Estimated by a model fitted to DFT

At the estimated HSE06 level, Be on Hf's site next to Be on Hf's site in monoclinic HfO2 (P21/c) (remark: shallow levels aren't counted) shows a transition level above valence band (-1/-2) of 1.74 eV.
At the ML-estimated HSE06 level, a B-for-Si substitution neighboring a Be-for-Si substitution in 3C-SiC shows a binding energy (positive if they attract) (between neutral defects) of 0.63 eV.